formula, space group, system, theory, remark, result
film of α-W(110) on BaSb2O6(10-11), -, -, ML-r2SCAN+rVV10 with HSE06 band edges, this method failed a lab check, n-type Schottky barrier height 0.5 eV
Al8InFe4Rh3O24, P2_1, at 300 K, ML-DFT-r2SCAN, -, lattice thermal conductivity κl in the absence of isotopic disorder 12 W/m-K
Sr3Fe3TaSi2O14, P321, "neutral Fe vacancy, Fe-rich", ML-DFT-r2SCAN, -, formation energy 7.7 eV
"Si(111) covered by LaCu2, with interfacial H", -, -, ML-r2SCAN with HSE06 band edges, this method failed a lab check, n-type Schottky barrier height 0.4 eV